Estimates, from a fitted model

ML-estimated thermal conductivity [W/(m K)]
Sr3N2, 2.41
HoCoSb, 2.07
NaSb0.9Sc0.1Te2, 0.58
Cd0.8Sr0.2F2 [Fm-3m], 1.60
Nd3MnGaS7, 1.18
Cs0.06K0.94Br, 2.51
TeSe5, 1.20
Tl3SbTe3, 0.343
CdGaAsSe, 5.3
MgGeP2, 21.5
orthorhombic Sm2TeO6 [P2_12_12_1], 2.87
Ag3SnSi7, 4.36
KLiLu2Se4, 2.23
Co0.624Ti0.208O2, 3.86
AlBiTe, 2.45
cubic Be0.99Cu0.01F2 [Fm-3m], 8.6
EuCoOS [P4/nmm], 3.01
Mg2Ge0.48Si0.52, 4.09
LiBS2, 9.0
Li2MoO3, 6.5
Rb3Y2I6Cl3, 0.54
Ta2Co2Sb2P, 3.68
Ti3Ni3Sb4, 4.58
KAgS, 1.07
Ag2Tl9As3Bi2S13, 0.306
Ba0.88Sr0.12F2, 3.37
Rb3SeH, 1.01
MgIrP, 7.1
CsNdSe2O8, 1.60
Sr3Ti2O6.3Se0.7, 1.89
Eu2S3, 1.92
HfIrN, 15.7